Machine-learning estimates, not calculations

{"formula": "hexagonal BN(0001)/cubic RbF(100) interface", "xc": "ML-r2SCAN+rVV10", "work of separation [J/m²]": 0.26}
{"formula": "cubic K2S(111)/hexagonal WSe2(0001) interface", "xc": "ML-r2SCAN+rVV10", "work of separation [J/m²]": 0.24}
{"formula": "rhombohedral MgTiO3(0001)/tetragonal BaSe3(100) interface", "xc": "ML-r2SCAN+rVV10", "work of separation [J/m²]": 0.45}
{"formula": "orthorhombic Y4C5(110)/orthorhombic IrGe(001) interface", "xc": "ML-r2SCAN+rVV10", "work of separation [J/m²]": 2.17}
{"formula": "hexagonal YCo5(0001)/hexagonal Os(10-10) interface", "xc": "ML-r2SCAN+rVV10", "work of separation [J/m²]": 5.04}
{"formula": "tetragonal Nb5Te4(100)/hexagonal BaAg5(11-21) interface", "xc": "ML-r2SCAN+rVV10", "work of separation [J/m²]": 0.65}
{"formula": "orthorhombic Ni2Ge(001)/orthorhombic Ni2Si(001) interface", "xc": "ML-r2SCAN+rVV10", "work of separation [J/m²]": 5.06}
{"formula": "cubic LiTl(100)/tetragonal Hf3Ge(100) interface", "xc": "ML-r2SCAN+rVV10", "work of separation [J/m²]": 2.16}
{"formula": "Nb(110) on Sr-ended SrZrO3(101) (orthorhombic perovskite structure)", "xc": "ML-r2SCAN+rVV10", "remark": "this method failed a lab check: a work of adhesion's change between two substrates", "work of separation [J/m²]": 1.22}
{"formula": "Fm-3m CsF(100) on Pbcn Rh2O3(010)", "xc": "ML-r2SCAN+rVV10", "work of separation [J/m²]": 0.7}
{"formula": "P2/c ZnWO4(010) on Pnma Ca2Ge(001)", "xc": "ML-r2SCAN+rVV10", "work of separation [J/m²]": 1.47}
{"formula": "hexagonal MoN(11-20)/orthorhombic AlGaN2(100) [wurtzite (11-20)] interface", "xc": "ML-r2SCAN+rVV10", "remark": "this method failed a lab check: work of separation", "work of separation [J/m²]": 3.17}